Q: What does ML-HSE06 hybrid DFT give for Co3Ag4As4Pd (space group R-3m)?
A: The estimated E$_{gap}$ is 0.0 eV.

Task: estimate the ML-HSE06 hybrid DFT result for C13H16AgClN2 (space group P-1).
Answer: estimated E$_{gap}$ 4.0 eV

Task: estimate the ML-HSE06 hybrid DFT result for Li$_{2}$Hg$_{3}$BiSe$_{3}$ (space group I$\bar{4}$).
Answer: estimated E$_{gap}$ 0.0 eV

Task: estimate the ML-HSE06+D3 result for Mo$_{3}$O$_{8}$(SO$_{4}$) (space group P2$_{1}$).
Answer: estimated E$_{gap}$ 3.2 eV

Task: estimate the ML-HSE06 hybrid DFT result for Si$_{2}$N$_{2}$O$_{7}$ (space group Cmc2$_{1}$).
Answer: estimated E$_{gap}$ 4.5 eV

Q: What does ML-HSE06 hybrid DFT give for K$_{2}$(CO$_{2}$)(C$_{2}$O$_{4}$) (space group C2/c)?
A: The estimated E$_{gap}$ is 5.2 eV.

Task: estimate the ML-HSE06 hybrid DFT result for NaIF (space group C2/c).
Answer: estimated E$_{gap}$ 2.2 eV

Task: estimate the ML-HSE06 hybrid DFT result for TlKCr$_{2}$O$_{8}$ (space group C2/m).
Answer: estimated E$_{gap}$ 3.5 eV

Q: What does ML-HSE06 hybrid DFT give for KAcSnO$_{4}$ (space group Cc)?
A: The estimated E$_{gap}$ is 4.2 eV.

Task: estimate the ML-HSE06 hybrid DFT result for NH$_{4}$Fe(HPO$_{4}$)$_{2}$ (space group P2$_{1}$/c).
Answer: estimated E$_{gap}$ 4.1 eV

Q: What does ML-HSE06 hybrid DFT give for CsSn$_{3}$GeY (space group P4/nmm)?
A: The estimated E$_{gap}$ is 0.0 eV.

Task: estimate the ML-HSE06 hybrid DFT result for Li$_{3}$AcTa$_{2}$O$_{8}$ (space group P$\bar{3}$m1).
Answer: estimated E$_{gap}$ 6.1 eV